Approximate values from a learned model (not calculations).

| Compound | Space group | Method | Plasma frequency [eV] |
|---|---|---|---|
| La$_{2}$Mn$_{3}$AlGe$_{4}$ | P-4m2, tetragonal | ML-r2SCAN | 1.6 |
| Ag$_{2}$Au$_{4}$Zn$_{9}$ | P-3m1, trigonal | ML-r2SCAN | 7.1 |
| Ti$_{5}$PdZn$_{4}$ | Pmmm, orthorhombic | ML-r2SCAN | 3.2 |
| Ca$_{2}$Ir$_{2}$Ga$_{3}$ | C2/m, monoclinic | ML-r2SCAN | 3.8 |
| Y$_{2}$CoAuAl$_{4}$ | Amm2, orthorhombic | ML-r2SCAN | 3.3 |
| RhPt$_{2}$Ag | P4/mmm, tetragonal | ML-r2SCAN | 6.3 |
| Ca4Fe3Cu3Ag2O16 | C2/m | ML-r2SCAN+U | 1.6 |
| Rb$_{3}$Hg$_{4}$Bi$_{2}$ | C2/m, monoclinic | ML-r2SCAN | 2.3 |
| CaSr$_{3}$GaSi$_{3}$ | Pmm2, orthorhombic | ML-r2SCAN | 2.2 |
| Y$_{8}$PtAu$_{2}$ | C2/m, monoclinic | ML-r2SCAN | 1.9 |
| TiMn4Sn | F-43m | ML-r2SCAN | 2.1 |
| zirconium monoarsenide (ZrAs) | P2$_{1}$3, cubic | ML-r2SCAN | 3.8 |
| LaNbErO | P4/nmm, tetragonal | ML-r2SCAN | 3.7 |
| Ba$_{3}$Zr$_{5}$ScRh$_{8}$ | Pmm2, orthorhombic | ML-r2SCAN | 3.0 |
| Ta$_{3}$Nb$_{3}$Ga$_{2}$Fe$_{10}$ | I-42m, tetragonal | ML-r2SCAN | 2.1 |
| CaPd$_{5}$Bi | P4/mmm, tetragonal | ML-r2SCAN | 4.2 |